Formula; Symmetry; System; Functional; Remark; Result
orthorhombic Ag₃Ca₃Ga₁₂PbRh₃; Pmma; -; ML-r²SCAN; -; K/G 2.15
tetragonal Mg₂PdSi₂; P4/mbm; -; ML-r²SCAN; -; average sound velocity 3.70 km s⁻¹
triclinic Hf₂N₂O; P1; vanadium replacing Hf; ML-HSE06; further charges may be stable; transition level ε(1-/0) measured down from the CBM 1.41 eV
tetragonal CMnNbP; P4/mmm; -; ML-r²SCAN; -; crystallographic density D_x 6.45 g/cc